Machine-learning estimates, not calculations

monoclinic ZrO2 (P21/c), interstitial H next to interstitial vanadium (V, which isn't a vacancy) by ML-estimated HSE => pairing energy (H_i^{-1} + vanadium_i^{-1} ⇌ (H_i-vanadium_i)^{-2}, isolated defects minus complex) 0.29 eV